Estimates, from a fitted model

Columns: ML-estimated elastic constant C11 [GPa]; ML-estimated volume per atom [Å³]; ML-estimated thermal conductivity κ [W/(m K)]; ML-estimated hardness [GPa]; ML-estimated bulk modulus K [GPa]
Mg3Al2Ge3O12 is 273 9.87 4.30 14 161
scheelite-type LiScF4 is 126 10.89 5.1 2.9 78
Cs2RbEuI6 is 21.4 50.8 0.62 0.65 10.8
BaNdFe0.25Ga0.75CuO5.49 is 233 12.79 2.87 7.8 129
NaSb4F13 (No. 87) is 37.4 16.04 0.83 1.7 22.9
zirconium niobium carbide Zr0.95Nb0.05C0.94 is 464 13.22 28.9 26 222
Pb0.6Si0.4C is 231 16.12 16.0 8 105
silver boride AgB is 193 12.20 48.2 4.8 122
F2 is 6.3 15.15 2.33 0.52 4.01
S0.04O0.96C1.97 is 28.1 13.19 7.8 3.6 14.2
potassium barium fluoride KBaF3 is 77 20.4 2.42 0.71 40.1
Cu1.96Mg0.04O is 121 12.87 4.45 2.0 113
Mo(HO)2 is 142 8.63 8.2 4.8 68
Mn2.43Co0.47Ca0.12Au1.93Ga0.05Si3O12 is 187 12.06 2.91 8 106
Cu0.9977Pt0.0023 intermetallic is 170 11.74 400 1.8 139
vanadium telluride V2Te5 is 64 25.5 2.83 1.8 37.3